Neural-network predictions for known or invented materials.

[ML-r²SCAN with HSE06 band edges] Y6WO12 (R-3), W on Y's site, in the growth that favours it most (remark: further charges may be stable): formation energy with the Fermi level at midgap = -1.24 eV
[ML-r²SCAN with HSE06 band edges] Ba2Na2DyNb2RuO12 (P-1), Nb vacancy, in the growth that favours it most (remark: further charges may be stable): formation energy with the Fermi level at midgap = 4.72 eV
[ML-r²SCAN+rVV10 with HSE06 band edges] InBiS₃ (P2₁/m), Pb_Bi defect, at the defect's most favorable μ limit (remark: further charges may be stable): formation energy with the Fermi level at midgap = 0.32 eV
[ML-r²SCAN with HSE06 band edges] Sc4SeS5 (C2/m), Sm on Sc's site, in the growth that favours it most (remark: further charges may be stable): formation energy with the Fermi level at midgap = 0.28 eV
[an ML model of the study of a defect (r²SCAN, against HSE06's band edges)] phosphorus (Fd3̄m), Mg_P defect (remark: further charges may be stable): ΔE_f of the defect at midgap under optimal growth conditions for its formation = 2.35 eV
[an ML model of the study of a defect (r²SCAN, against HSE06's band edges)] Cd₂OTe (I4̄2d), Znᵢ defect (remark: further charges may be stable): ΔE_f of the defect at midgap under optimal growth conditions for its formation = 0.01 eV
[ML-r²SCAN+rVV10 with HSE06 band edges] Zn₂SrP₂ (P3̄m1), Znᵢ defect, at the defect's most favorable μ limit (remark: further charges may be stable): formation energy with the Fermi level at midgap = 2.07 eV
[an ML model of the study of a defect (r²SCAN, against HSE06's band edges)] CdCu₂GeSeS₃ (Cm), Alᵢ defect (remark: further charges may be stable): ΔE_f of the defect at midgap under optimal growth conditions for its formation = 3.72 eV
[ML-r²SCAN with HSE06 band edges] BaGa2O4 (P21/m), Na on Ba's site, in the growth that favours it most (remark: further charges may be stable): formation energy with the Fermi level at midgap = 0.20 eV
[an ML model of the study of a defect (r²SCAN, against HSE06's band edges)] CuIn₉Si₂S₁₀ (I4̄2d), Sn_In defect (remark: further charges may be stable): ΔE_f of the defect at midgap under optimal growth conditions for its formation = 0.28 eV
[ML-r²SCAN with HSE06 band edges] barium pyroborate (Immm), v_O defect, at the defect's most favorable μ limit (remark: further charges may be stable): formation energy with the Fermi level at midgap = 0.69 eV
[an ML model of the study of a defect (r²SCAN+rVV10, against HSE06's band edges, with one trapped carrier's self-interaction removed)] Be₃MgSe₄ (I4̄2m), Cr_Mg defect (remark: further charges may be stable): ΔE_f of the defect at midgap under optimal growth conditions for its formation = 0.74 eV
[ML-r²SCAN with HSE06 band edges] Ba₂P₂TeO₉ (P1̄), N_O defect, at the defect's most favorable μ limit (remark: further charges may be stable): formation energy with the Fermi level at midgap = 3.08 eV
[ML-r²SCAN with HSE06 band edges] BaCa(CO3)2 (Pmc21), Ba on Ca's site, in the growth that favours it most (remark: further charges may be stable): formation energy with the Fermi level at midgap = 0.61 eV
[ML-r²SCAN with HSE06 band edges] MgCN2 (R-3m), Ge on Mg's site, in the growth that favours it most (remark: further charges may be stable): formation energy with the Fermi level at midgap = 3.27 eV
[ML-r²SCAN+rVV10 with HSE06 band edges] AlMgSbS (R3m), vanadium substituting for Mg, at the defect's most favorable μ limit (remark: further charges may be stable): formation energy with the Fermi level at midgap = 1.34 eV
[an ML model of the study of a defect (r²SCAN, against HSE06's band edges)] Ta₆Ca₄O₁₉ (I23), Nb_Ta defect (remark: further charges may be stable): ΔE_f of the defect at midgap under optimal growth conditions for its formation = 0.44 eV
[ML-r²SCAN with HSE06 band edges] ZnMg₂Se₂S (Cmc2₁), F_S defect, at the defect's most favorable μ limit (remark: further charges may be stable): formation energy with the Fermi level at midgap = 1.07 eV
[ML-r²SCAN+rVV10 with HSE06 band edges] MgCu₂GeTe₄ (I4̄2m), F_Te defect, at the defect's most favorable μ limit (remark: further charges may be stable): formation energy with the Fermi level at midgap = 2.24 eV
[ML-r²SCAN with HSE06 band edges] Mg2CaSeS2 (Cmc21), S on Se's site, in the growth that favours it most (remark: further charges may be stable): formation energy with the Fermi level at midgap = -0.02 eV
[ML-r²SCAN with HSE06 band edges] Ga₂BiS₄ (P4/nnc), F_S defect, at the defect's most favorable μ limit (remark: further charges may be stable): formation energy with the Fermi level at midgap = 1.06 eV
[ML-r²SCAN+rVV10 with HSE06 band edges] lead selenide (Fm3̄m), Sr_Pb defect, at the defect's most favorable μ limit (remark: further charges may be stable): formation energy with the Fermi level at midgap = 0.08 eV
[ML-r²SCAN+rVV10 with HSE06 band edges] Ir₂CuKS₄ (P3̄m1), v_Ir defect, at the defect's most favorable μ limit (remark: further charges may be stable): formation energy with the Fermi level at midgap = 1.77 eV
[ML-r²SCAN with HSE06 band edges] MgY₂BaO₅ (Pnma), v_Ba defect, at the defect's most favorable μ limit (remark: further charges may be stable): formation energy with the Fermi level at midgap = 0.11 eV